Machine-learning estimates, not calculations

Compound, Symmetry, Case, Method, Pairing energy (positive if bound) for neutral defects [eV]
α-quartz silica, P3_221, vacancy–C defect pair (V_{Si}–C_{i}), ML-estimated hybrid DFT (HSE06), 6.48